Estimated by a model fitted to DFT

Within surrogate DFT-HSE06, a fluorine substitutional neighboring a gallium substitutional (F(C)–Ga(C)) in diamond (C) (remark: shallow levels aren't counted) is found to have an E(0/-) - E_VBM of 3.32 eV.
Within surrogate DFT-HSE06, a scandium-on-hafnium substitution neighboring a silicon-on-hafnium substitution (Sc(Hf)–Si(Hf)) in monoclinic HfO₂ (P2₁/c) is found to have an E_bind (Sc(Hf)⁺ + Si(Hf)⁺ -> (Sc(Hf)–Si(Hf))²⁺, positive means attraction) of 0.48 eV.
F migration by the interstitial mechanism in ZnO (P63mc) (wurtzite, charge +1) was studied in ML-estimated DFT-r2SCAN, where its migration barrier equals 1.23 eV.
A titanium-on-hafnium substitution neighboring a zinc-on-hafnium substitution (Ti(Hf)–Zn(Hf)) in hafnon (HfSiO₄) was studied in surrogate DFT-HSE06, where its E_bind (Ti(Hf)²⁻ + Zn(Hf)²⁻ -> (Ti(Hf)–Zn(Hf))⁴⁻, positive means attraction) equals -1.11 eV.
Cd on Ga's site next to interstitial Cl in zinc-blende GaAs (F-43m) was studied in estimated DFT-HSE06, where its E_bind (Cd(Ga)⁻ + Clᵢ⁻ -> (Cd(Ga)–Clᵢ)²⁻, positive means attraction) equals -0.1 eV.
Within surrogate DFT-HSE06, B on Hf's site next to W on Hf's site in HfZrO4 (Pc) (an ordered alloy) (remark: shallow levels aren't counted) is found to have an E(4+/3+) - E_VBM of 0.22 eV.
An yttrium-on-zirconium substitution neighboring nitrogen at an interstitial site (Y(Zr)–Nᵢ) in m-ZrO₂ was studied in ML-DFT-HSE06, where its E_bind (Y(Zr)⁻ + Nᵢ²⁺ -> (Y(Zr)–Nᵢ)⁺, positive means attraction) equals 0.67 eV.
A lutetium-on-gallium substitution neighboring a magnesium-on-gallium substitution (Lu(Ga)–Mg(Ga)) in zincblende GaSb was studied in ML-predicted DFT-HSE06, where its E_bind (Lu(Ga)⁰ + Mg(Ga)⁻ -> (Lu(Ga)–Mg(Ga))⁻, positive means attraction) equals 0 eV.